ML-r2SCAN meta-GGA gives Ba2CaTc2N6 (space group C2/m) a mh* of 2.33 m0.

ML-r²SCAN+rVV10 gives ThI2Cl2 (space group C2/m, no. 12) a mh* of 1.87 m0.

ML-r2SCAN meta-GGA predicts that Fr2KYF6 (space group Fm-3m, no. 225) has a mh* of 9.2 m0.

ML-r²SCAN+rVV10 predicts that KCaI2Br (space group P4/mmm, no. 123) has a mh* of 1.30 m0.

ML-r2SCAN meta-GGA predicts that CsNaMgO2 (space group C2/c, no. 15) has a mh* of 5.7 m0.

ML-r2SCAN meta-GGA predicts that KNbSi3BiO11 (space group Cc, no. 9) has a mh* of 6.9 m0.

ML-r2SCAN meta-GGA gives K4BaU3O12 (space group Im-3m, no. 229) a mh* of 2.15 m0.

ML-r²SCAN+U predicts that CaNbWO6 (space group P2_1, no. 4) has a mh* of 7.3 m0.

ML-r2SCAN meta-GGA gives SrAg2Se2 (space group I4/mmm) a mh* of 0.74 m0.

ML-r2SCAN meta-GGA gives Cs2RbTlF6 (space group C222_1, no. 20) a mh* of 8.0 m0.

ML-r²SCAN+U predicts that NaMnGeF5 (space group C2/c, no. 15) has a mh* of 3.9 m0.

ML-r²SCAN+rVV10 gives CsMgBi (space group P4/nmm, no. 129) a mh* of 0.54 m0.

ML-r2SCAN meta-GGA predicts that ideal beta-cristobalite GaPO4 has a mh* of 3.02 m0.

ML-r²SCAN+rVV10 predicts that BaCuScSe3 (space group P21/m) has a mh* of 0.86 m0.

ML-HSE06 with spin-orbit coupling where it matters, averaged at 300 K, over all directions gives Si2SnPt3Se3 (space group P2/c) a direction-averaged hole mass from HSE06 of 0.262 m0.

ML-r²SCAN+rVV10 predicts that ScNCl6 (space group C2, no. 5) has a mh* of 4.7 m0.

ML-r²SCAN+rVV10 gives GaSiAsS (space group P3m1, no. 156) a mh* of 0.40 m0.

ML-r2SCAN meta-GGA gives Cs2NaLaF6 (space group Fm-3m, no. 225) a mh* of 7.3 m0.

ML-r²SCAN+rVV10 predicts that Ba12BiSb3P3Au3 (space group P2_1/c, no. 14) has a mh* of 2.36 m0.

ML-r2SCAN meta-GGA gives CsKNaCaH5 (space group P-1, no. 2) a mh* of 2.38 m0.

ML-r2SCAN meta-GGA gives Li2HgP4O12 (space group P2_1/c, no. 14) a mh* of 7.2 m0.

ML-r²SCAN+rVV10 predicts that HgCdS2 (space group R3m) has a mh* of 0.79 m0.

ML-r²SCAN+rVV10 predicts that C10H7BrClNO (space group P-1, no. 2) has a mh* of 6.9 m0.

ML-r2SCAN meta-GGA predicts that NdYSc2O6 (space group Pm, no. 6) has a mh* of 2.08 m0.

ML-r2SCAN meta-GGA predicts that SnGe3Se4 (space group R3m, no. 160) has a mh* of 0.33 m0.

ML-r²SCAN+rVV10 predicts that K4Y2Ag4Sn2S11 (space group P2_1, no. 4) has a mh* of 1.11 m0.

ML-r2SCAN meta-GGA predicts that Ce(CN2)F (space group Cmcm, no. 63) has a mh* of 17.1 m0.

ML-r2SCAN meta-GGA gives LiHfPdIn (space group F-43m, no. 216) a mh* of 0.56 m0.

ML-r²SCAN+rVV10 gives RbI2 (space group C2/m, no. 12) a mh* of 1.24 m0.

ML-r²SCAN+U gives CoBO3 (space group R-3) a mh* of 3.7 m0.

ML-r²SCAN+rVV10 gives Sb2AsBr11F10 (space group Cmmm, no. 65) a mh* of 3.5 m0.

ML-r²SCAN+rVV10 gives CH3O4PZn (space group R-3, no. 148) a mh* of 6.9 m0.